# A fitted model's guesses for materials that may not exist

1. orthorhombic Y8NbZn3Ni4Ir4 in No. 44: ML-r2SCAN meta-GGA intraband plasma frequency 2.40 eV
2. amorphous Sr0.7Hf0.3O1.3 on monolayer WS2: ML-r2SCAN with hybrid band edges (remark: a learned potential made the glass; this method failed a lab check) CBO (Sr0.7Hf0.3O1.3 minus WS2) 3.19 eV
3. orthorhombic Al2BS2F in No. 62: ML-r2SCAN meta-GGA predicted band-gap energy 1.38 eV
4. WSi2 on ZnO(0001): ML-r2SCAN with HSE06 band edges (remark: this method failed a lab check) n-SBH -0.57 eV
5. ZrSiS/1L-WS2 contact: ML-r2SCAN+rVV10 with HSE06 band edges (remark: this method failed a lab check) n-SBH 1.09 eV
6. orthorhombic Mg2SnNbO5N(111) surface in No. 61: ML-r2SCAN meta-GGA ionization potential 5.78 eV
7. PdRh2Mn2B in P4/mmm, Rh migration by the interstitial mechanism, path: the easiest: ML-r2SCAN on a learned potential's paths migration barrier 0.66 eV
8. SrSnO3/Sr0.5Ca0.5Sn0.75Ge0.25O3 interface, coherently strained to (001)-oriented SrTiO3: an ML model of a dielectric-dependent hybrid+SOC (remark: this method failed a lab check) valence band offset ΔEv (positive if lower in Sr0.5Ca0.5Sn0.75Ge0.25O3) -0.13 eV
9. F-43m AlP(110) on F-43m GaSb(110): ML-r2SCAN+rVV10 with HSE06 band edges valence band offset ΔEv (positive if lower in GaSb) -1.43 eV
10. rhombohedral ordered CdTe0.25S0.75 in No. 160, N_S center, under the most favorable growth conditions for the defect: ML-r2SCAN with HSE06 band edges (remark: further charges may be stable) formation energy (EF = Eg/2) 2.68 eV
11. cubic Ti4CPd3(211) surface in No. 221: ML-r2SCAN meta-GGA surface energy 1.98 J/m^2
12. rhombohedral Cs2Pd(BrO3)6(10-11) surface in No. 148: ML-r2SCAN meta-GGA ionization potential 6.83 eV
13. monoclinic Mg6NiBi2RuO12 in No. 5: ML-r2SCAN meta-GGA r2SCAN high-frequency relative permittivity 5.12
14. Sr2HfO4 in I4/mmm, interstitial Sr, in the growth that favours it most: ML-r2SCAN with HSE06 band edges (remark: further charges may be stable) formation energy (EF = Eg/2) 0.59 eV
15. Pb4ZrTi3O12 in I4mm, interstitial H: ML-HSE06 hybrid DFT (remark: further charges may be stable) (+1/0) donor level above the valence band 2.96 eV
16. tetragonal Ba2Ag3AuSn4 in No. 115: ML-r2SCAN meta-GGA intraband plasma frequency 4.76 eV
17. monoclinic IrGa15Ge8Te8 in No. 5: ML-r2SCAN+rVV10 predicted band-gap energy 0.00 eV
18. Ba7SrZr8S24 in I4mm, Ba and Sr on each other's sites, charge: 0: ML-r2SCAN meta-GGA energy required to interchange two atoms on nearby lattice sites -0.08 eV
19. ScGa2–Si(100) interface: ML-r2SCAN meta-GGA interfacial energy 0.73 J/m^2
20. amorphous As20Ge21Te59: ML-r2SCAN+rVV10 (remark: a learned potential made the glass) energy of formation 0.08 eV per atom
21. orthorhombic Y4N2Te3 in No. 52, V_Te center, under the most favorable growth conditions for the defect: ML-r2SCAN+rVV10 with HSE06 band edges (remark: further charges may be stable) formation energy (EF = Eg/2) 0.48 eV
22. AuZn(110)/tetragonal HfO2(001) interface: ML-r2SCAN+rVV10 with HSE06 band edges (remark: this method failed a lab check) n-SBH 1.73 eV
23. orthorhombic YRh in No. 63: ML-PBEsol+SOC room-temperature resistivity 23.7 μΩ-cm
24. BaIn2P2 in P42mc, P vacancy, in the growth that favours it most: ML-r2SCAN with HSE06 band edges (remark: further charges may be stable) formation energy (EF = Eg/2) 1.37 eV